formula & space group & theory & reflectance (450 nm) [%] \\
\hline
BeCuPd & No. 71 & ML-DFT (r2SCAN) & 55 \\
Au11GaO & No. 12 & ML-DFT (r2SCAN) & 46 \\
Ag4Ge6Ni2Sc17 & No. 123 & ML-DFT (r2SCAN) & 44 \\
Hf6LaNi5 & No. 71 & ML-DFT (r2SCAN) & 48 \\
Al4Au5BiHf18Mg4 & No. 123 & ML-DFT (r2SCAN) & 52 \\
Pd4Ga3In & R-3m & ML-DFT (r2SCAN) & 42 \\
Au4NiSi5 & No. 12 & ML-DFT (r2SCAN) & 52 \\
Ca4Fe2Ir3Mn6Rh9 & No. 8 & ML-DFT (r2SCAN) & 56 \\
Nb12IrFe3 & Pmmm & ML-DFT (r2SCAN) & 63 \\
GaLa2Mg & No. 99 & ML-DFT (r2SCAN) & 64 \\
Ga2ScZr2 & No. 127 & ML-DFT (r2SCAN) & 40 \\
Sr16InGa3Sn3As & C2 & ML-DFT (r2SCAN) & 44 \\